Machine-learning estimates, not calculations

## monoclinic HfO2 [P21/c], interstitial Cu next to interstitial K
ML-HSE06 results
E$_{bind}$ (isolated defects minus complex) for neutral pair from neutral constituents: 1.47 eV

## α-quartz SiO2 [P3221], C on O's site next to interstitial C
surrogate HSE06 results
remark: shallow levels aren't counted
acceptor level (0/1-) below E$_c$: 1.9 eV

## HfZrO4 [Pc], Ta on Hf's site next to interstitial Co, an ordered alloy
surrogate HSE06 results
E$_{bind}$ (isolated defects minus complex) for E$_F$ at the CBM: 0.55 eV

## diamond cubic Si, Co$_\text{i}$–Na$_\text{i}$ complex
ML-estimated HSE06 results
E$_{bind}$ (isolated defects minus complex) for Co$_\text{i}^{×}$ + Na$_\text{i}^{•}$ → (Co$_\text{i}$-Na$_\text{i}$)$^{•}$: 0.11 eV